AlFe₃C(100) (Pm3̄m) by ML-DFT (r2SCAN) → r2SCAN-calculated adsorption energy E_ads for OH -1.00 eV
VZrC₂(011̄8) (R3̄m) by an ML model of the study of adsorption in HSE06 (starting from r2SCAN's structures) → energy of hydrogen adsorption with the Heyd–Scuseria–Ernzerhof (HSE06) functional -0.51 eV